Estimates for ideal, clean interfaces

film of I-43d Y2C3 (100) on Cmcm HfGe2 (010); estimated r2SCAN+rVV10; work of separation: 2.28 J/m²
film of Fm-3m Cu (100) on P2_1/c Pb2O3 (10-1); estimated r2SCAN+rVV10 (remark: this method failed a lab check: work of separation); work of separation: 2.02 J/m²
film of Pm-3m YZn (110) on Cmcm CsCuO (010); estimated r2SCAN+rVV10 (remark: this method failed a lab check: work of separation); work of separation: 0.91 J/m²
film of P6_3/mmc Ti2AlC (0001) on R3m MoS2 (0001); estimated r2SCAN+rVV10 (remark: this method failed a lab check: work of separation); work of separation: 3.15 J/m²
film of P4/mbm Mo3B2 (110) on P6/mmm NbB2 (10-11); estimated r2SCAN+rVV10; work of separation: 5.37 J/m²
film of P6_3/mcm Nb5N6 (10-12) on R-3c Ni3C (01-12); estimated r2SCAN+rVV10; work of separation: 2.95 J/m²
Cu (001) on NiGe (210); estimated r2SCAN+rVV10 (remark: this method has passed no lab check, and failed one on pairs that react); work of separation: 2.61 J/m²
film of Pnnm NiSb2 (010) on Pm-3m AuZn (100); estimated r2SCAN+rVV10; work of separation: 1.63 J/m²
film of Pnma CoB (110) on R-3c GaF3 (10-14); estimated r2SCAN+rVV10 (remark: this method failed a lab check: work of separation); work of separation: 0.99 J/m²
film of Pm-3m SrMg (100) on P6_3/mmc Ti2GaN (0001); estimated r2SCAN+rVV10; work of separation: 2.43 J/m²
Pnma Pd3B(001) on P2/c YTaO4(001); estimated r2SCAN+rVV10 (remark: this method failed a lab check: work of separation); work of separation: 1.05 J/m²
Fm-3m Co2MnSi(110) on F-43m InSb(110); estimated r2SCAN+rVV10 (remark: this method failed a lab check: work of separation); work of separation: 1.79 J/m²
Fm-3m Pt(100) on I4/mcm SrS2(001); estimated r2SCAN+rVV10 (remark: this method failed a lab check: work of separation); work of separation: 2.79 J/m²
film of R-3m Ba2PCl (0001) on Pnma BaCu2Se2 (001); estimated r2SCAN+rVV10; work of separation: 0.79 J/m²
film of Fm-3m ZrN (100) on P6_3/mmc Er (10-11); estimated r2SCAN+rVV10; work of separation: 2.39 J/m²
film of P6_3/mmc Be (0001) on Fm-3m GeTe (111); estimated r2SCAN+rVV10 (remark: this method failed a lab check: work of separation); work of separation: 0.81 J/m²
film of Fd-3m ScNi2 (111) on P3_121 GaPO4 (0001); estimated r2SCAN+rVV10 (remark: this method failed a lab check: work of separation); work of separation: 3.75 J/m²
P4/mbm Mo3B2(201) on R-3m B6As(10-11); estimated r2SCAN+rVV10 (remark: this method failed a lab check: work of separation); work of separation: 3.39 J/m²
film of P4_12_12 SiO2 (001) on Pmc2_1 ScAlN2 (010) [wurtzite (10-10)]; estimated r2SCAN+rVV10; work of separation: 2.79 J/m²
film of P6/mmm NdGa2 (0001) on I4/mcm TiSb2 (112); estimated r2SCAN+rVV10; work of separation: 2.32 J/m²
film of P6/mmm ThIr5 (0001) on P6_3/mmc Ti2InN (0001); estimated r2SCAN+rVV10; work of separation: 6.68 J/m²
Rh (111) on S-terminated Ti2SC (0001); estimated r2SCAN+rVV10 (remark: this method has passed no lab check, and failed one on pairs that react); work of separation: 2.32 J/m²
TiAl (101) on ZnGa2O4 (001); estimated r2SCAN+rVV10 (remark: this method failed a lab check: a work of adhesion's change between two substrates); work of separation: 1.72 J/m²
film of Im-3m Nb (100) on Pnma Ca2Si (100); estimated r2SCAN+rVV10 (remark: this method failed a lab check: work of separation); work of separation: 1.8 J/m²
film of Cmcm Hf3AlN (001) on P-4m2 AlInAs2 (112) [zincblende (110)]; estimated r2SCAN+rVV10 (remark: this method failed a lab check: work of separation); work of separation: 2.08 J/m²
film of P4/mmm TiAl (101) on R-3m SnSb2Te4 (0001); estimated r2SCAN+rVV10 (remark: this method failed a lab check: work of separation); work of separation: 1.25 J/m²
C2/m BaBiO3(111) on Fm-3m NaBr(100); estimated r2SCAN+rVV10; work of separation: 0.46 J/m²
film of P-62m Pd2Si (0001) on I4/mmm MoSi2 (001); estimated r2SCAN+rVV10; work of separation: 3.29 J/m²
C2/m Ni3Sn4(100) on Pnma NiGe(101); estimated r2SCAN+rVV10; work of separation: 2.97 J/m²
film of P6_3/mmc Os (0001) on R-3c AlF3 (10-14); estimated r2SCAN+rVV10 (remark: this method failed a lab check: work of separation); work of separation: 0.62 J/m²
film of Pm-3m Ba3SnO (110) on Pm-3m ZrRu (110); estimated r2SCAN+rVV10; work of separation: 1.93 J/m²
film of Fm-3m YP (100) on Pm-3m KMgH3 (100); estimated r2SCAN+rVV10 (remark: this method failed a lab check: work of separation); work of separation: 0.41 J/m²